Estimated by a model fitted to DFT

When a C_i interstitial beside an Al vacancy in wurtzite AlN (P63mc) is calculated with surrogate HSE06 (remark: shallow levels aren't counted), the +1/0 level relative to the VBM is 2.37 eV. We ran surrogate HSE06 on Lu on Hf's site next to interstitial Co in polar orthorhombic HfO2 (remark: shallow levels aren't counted) and found that its transition level for -3/-4 relative to the VBM is 5.97 eV. When Te on the O site paired with a O vacancy, q = +2 in Al2O3 (C2/m) (θ-phase) is calculated with ML-estimated HSE06, the migration barrier is 3.54 eV. We ran ML-HSE06 on one Pt atom in place of a host Si atom as a nearest neighbour of the N_i defect in silicon and found that its binding energy (positive if they attract) (between neutral defects) is 1.47 eV. When Mg_Ge–V_Ge pair, q = -1 in Ge (Fd-3m) (diamond-cubic) is calculated with surrogate r2SCAN, the migration enthalpy is 1.26 eV. When Ga at a site normally held by O paired with La at a site normally held by Zr at nearest-neighbour distance in HfZrO4 (Pc) (an ordered alloy) is calculated with ML-predicted HSE06, the binding energy at E_F = the conduction band's bottom is -0.22 eV. We ran ML-estimated HSE06 on fluorine substituting for oxygen next to potassium substituting for germanium in α-quartz GeO2 and found that its binding energy (positive if they attract) (F_O(+1) + K_Ge(-2) → F_O–K_Ge(-1)) is 3.39 eV. When Mn_Ga with a neighbouring V_Ga in the -1 charge state in β-Ga2O3 is calculated with ML-estimated r2SCAN, the rate-limiting migration barrier is 2.51 eV. When a complex of a missing silicon atom and an extra, interstitial copper atom in 4H-SiC (P63mc) is calculated with surrogate HSE06 (remark: shallow levels aren't counted), the ε(+1/0) referenced to the valence band edge is 0.24 eV. When the F_i-N_i pair in monoclinic ZrO2 (P21/c) is calculated with ML-predicted HSE06 (remark: shallow levels aren't counted), the thermodynamic charge transition level (-2/-3) from the valence band is 3.86 eV. We ran ML-predicted r2SCAN on the Te_W–V_W complex in bcc W and found that its energy barrier for diffusion (excluding formation) is 2.33 eV. When the Cu_Ga-Ga_i pair in wurtzite GaN is calculated with ML-estimated HSE06, the binding energy (positive if they attract) (Cu_Ga(-1) + Ga_i(+3) → Cu_Ga–Ga_i(+2)) is 3.41 eV. We ran ML-predicted HSE06 on mobile interstitial As in the +1 charge state in bixbyite Y2O3 and found that its kinetic barrier to long-range diffusion is 1.2 eV. We ran ML-HSE06 on C on Zn's site next to N on O's site in wurtzite ZnO (remark: shallow levels aren't counted) and found that its position of the +4/+1 level above the VBM is 0.25 eV. When Fe on Zn moving with a neighbouring V_Zn in charge state -3 in ZnTe (zinc-blende) is calculated with ML-r2SCAN, the long-range migration barrier is 1.18 eV. We ran ML-estimated HSE06 on one Ni atom in an interstitial position paired with an interstitial K atom at nearest-neighbour distance in zinc-blende CdTe and found that its neutral-state association energy is 0.06 eV. We ran estimated r2SCAN on the Cu_Be-V_Be pair [-3] in BeO (wurtzite) and found that its migration energy is 1.81 eV. When interstitial Mn diffusion in YOF (R-3m) (rhombohedral, charge +2) is calculated with ML-predicted HSE06, the migration barrier is 2.06 eV. We ran ML-predicted HSE06 on the Cl_As-Li_i complex in zinc-blende GaAs and found that its binding energy of the pair in charge state +1 is 0.28 eV. When Hf_N bound to a nearest-neighbour N vacancy in TiN (rock-salt) is calculated with ML-predicted r2SCAN, the migration barrier is 3.75 eV. When interstitial Ge diffusion in ZnS (F-43m) (zinc-blende, charge 0) is calculated with estimated r2SCAN, the long-range migration barrier is 0.78 eV. When a complex of one Ti atom in place of a host Zn atom and a single Si atom replacing Zn at nearest-neighbour separation in InGaZnO4 (P2/m) (an ordered alloy) is calculated with ML-predicted HSE06, the charge-neutral pair binding energy is -0.85 eV. When the Cl_i defect next to one Cl atom in an interstitial position in C (Fd-3m) is calculated with ML-predicted HSE06, the binding energy (positive if they attract) (Cl_i(0) + Cl_i(0) → Cl_i–Cl_i(0)) is 2.2 eV. We ran ML-HSE06 on a single Ge atom replacing Si as a nearest neighbour of one In atom in place of a host Si atom in β-Si3N4 (P63/m) and found that its binding energy (positive if they attract) (between neutral defects) is -0.02 eV. We ran estimated r2SCAN on P on interstitial sites, q = +5 in SiO2 (α-quartz) and found that its migration enthalpy is 1.89 eV. When Re on the Ga sublattice directly beside Hf substituting for Ga in cubic GaP is calculated with estimated HSE06 (remark: shallow levels aren't counted), the ε(+3/+2) − E_V is 0.05 eV. We ran ML-r2SCAN on interstitial In diffusion in Cu2O (Pn-3m) (cuprite, charge +3) and found that its migration barrier is 0.74 eV. We ran ML-HSE06 on Ca substituting for Zr next to Mg substituting for Zr in zircon, ZrSiO4 and found that its binding energy (attraction positive) for Ca_Zr(-2) + Mg_Zr(0) → Ca_Zr–Mg_Zr(-2) is 0.67 eV. We ran ML-HSE06 on interstitially diffusing Co [+3] in Sc2O3 (bixbyite) and found that its energy barrier for diffusion (excluding formation) is 2.08 eV. We ran ML-r2SCAN on diffusing Au interstitials, q = -1 in orthorhombic YF3 and found that its migration barrier is 1.02 eV. We ran surrogate HSE06 on Fe occupying one Ga site directly beside a single Si atom replacing In in In0.5Ga0.5As, with In and Ga in alternate (001) planes (the real alloy is mostly random) and found that its binding energy (positive if they attract) (Fermi level at the conduction band's bottom) is 0.31 eV. When a nearest-neighbor pair of a Fe_i interstitial and an Al atom occupying a W site in bulk 2H-WS2 is calculated with ML-estimated HSE06 (remark: shallow levels aren't counted), the position of the 0/-1 level above the VBM is 0.09 eV.